At the ML-r2SCAN level, PtPd5C4 in #194 shows an elastic modulus (E) of 152 GPa.
According to ML-r2SCAN+U, Fe2Ti3NbAs6O24 in #1 has an elastic constant C13 of 79 GPa.
At the ML-r2SCAN level, BiSn6Nb24Sb in #167 shows a L* value of 79.7.
At the ML-r2SCAN level, V_Cu^× in CuAl3Sc4 in #166 (Cu-rich) shows a ΔM_tot of 0.01 μB.
According to ML-r2SCAN, K2MgHf2O6 in C2221 has an elastic anisotropy (universal index) of 0.77.
According to ML-r2SCAN, Ni5Mn2Ca in #63 has an electronic DOS g(EF) of 0.574 per eV per atom.
According to ML-r2SCAN, Ba2Ir3SbO12 in C2 has an electron polaron mass of 2.58 m_e.
According to ML-r2SCAN, Ca2HfGaCo3Rh in I4/mmm has an ε″ (interband, 2 eV) of 19.1.
At the ML-r2SCAN+rVV10 and r2SCAN level, AgK2P in #63 shows an electron polaron mass of 0.50 m_e.
At the ML-r2SCAN+rVV10 level, USb3Mo2O3 in #8 shows an RMS Fermi velocity of 2.87 ×10⁵ m/s.
According to ML-r2SCAN+U shifted to the HSE06 gap, Cr2PO4Cl in #14 has a n(0) of 1.77.
According to ML-r2SCAN, Ta4Cr5In in P4/mmm has a theoretical density of 11.9 g/cm^3.
At the ML-r2SCAN+U level, Cs2BaU2O7 in I4/mmm shows an atomic volume of 19.1 Å³ per atom.
According to ML-r2SCAN, BeSe in #186 has a predicted dE_g/d ln V of 1.63 eV.
At the ML-r2SCAN+U level, U8PtSr7Ba16O48 in #139 shows an energy separation to the next valence band of the same spin of 0.036 eV.
At the ML-HSE06 level, N_Se in SnPtSe in #29 (remark: further charges may be stable) shows a transition level ε(0/−) measured down from the CBM of 0.24 eV.
According to ML-r2SCAN, Hf2CaS4 in #10 has an electronic DOS g(EF) of 0.342 per eV per atom.
At the ML-r2SCAN level, BeIr3 in #123 shows a cohesive energy of 6.50 eV/atom.
At the ML-r2SCAN level, Ni4IrSc5 in #123 shows an elastic constant C66 of 55.7 GPa.
At the ML-r2SCAN level, Ag2Sc2Sr3Te5O2 in #2 shows an elastic constant C13 of 32 GPa.
According to ML-r2SCAN, Pd3Ba2As4 in #72 has a hyperbolic bandwidth of 0.000 eV.
At the ML-r2SCAN level, NiAl2Mg3Sr5N8 in #12 shows a Js of 0.004 T.
At the ML-r2SCAN level, Mg2AgCo in #123 shows a real part of the dielectric function at 633 nm of -8.1.
According to ML-r2SCAN, Sn2CuSb3 in #9 has a light transmittance τv of a 10 nm layer of 25.1 %.